Estimated by a model fitted to DFT

compound, space group, system, functional, remark, result
α-Al2O3, R-3c, La on the Al site paired with a Na interstitial, ML-predicted HSE06, shallow levels aren't counted, E_C − ε(+3/+2) 8.06 eV
monoclinic HfO2, -, extra Fe atom between lattice sites and Cu occupying one Hf site on neighbouring sites, surrogate HSE06, -, E_B (neutral) 5.72 eV